Machine-learning estimates, not calculations

We ran ML-estimated r2SCAN+rVV10 on the Zn(0001)/InBr(010) interface (remark: this method failed a lab check: work of separation) and found that its work of separation (WoS) is 0.51 J/m².
We ran ML-estimated r2SCAN+rVV10 on the Tm(10-11)/ScAlCO(01-12) interface (remark: this method failed a lab check: work of separation) and found that its work of separation (WoS) is 2.42 J/m².
When Pmn21 Ag3AsS4(010) on Cmcm La3TaO7(110) is calculated with ML-estimated r2SCAN+rVV10, the work of separation (WoS) is 0.78 J/m².
When the GeS(001)/KAgO(110) interface is calculated with ML-estimated r2SCAN+rVV10, the work of separation (WoS) is 0.36 J/m².
When P63/mcm Hf5Si3(0001) on P63mc CdBr2(0001) [4H polytype] is calculated with ML-estimated r2SCAN+rVV10 (remark: this method failed a lab check: work of separation), the work of separation (WoS) is 1.18 J/m².
When the Ca(100)/ZrSi2(010) interface is calculated with ML-estimated r2SCAN+rVV10, the work of separation (WoS) is 2.32 J/m².
When P63/mmc Er(0001) on Pnma BaCl2(001) is calculated with ML-estimated r2SCAN+rVV10 (remark: this method failed a lab check: work of separation), the work of separation (WoS) is 0.71 J/m².
We ran ML-estimated r2SCAN+rVV10 on the AlNbO4(20-1)/RbAgO(110) interface and found that its work of separation (WoS) is 0.93 J/m².
We ran ML-estimated r2SCAN+rVV10 on the BaMg2As2(10-11)/YAlO3(001) interface and found that its work of separation (WoS) is 1.11 J/m².
We ran ML-estimated r2SCAN+rVV10 on the HoTl(111)/Y2C(0001) interface and found that its work of separation (WoS) is 1.93 J/m².
When Pm-3m TbHg(111) on F-43m ScAuSn(110) is calculated with ML-estimated r2SCAN+rVV10 (remark: this method failed a lab check: work of separation), the work of separation (WoS) is 2.24 J/m².
When the TbTe(100)/B(11-20) interface is calculated with ML-estimated r2SCAN+rVV10 (remark: this method failed a lab check: work of separation), the work of separation (WoS) is 1.76 J/m².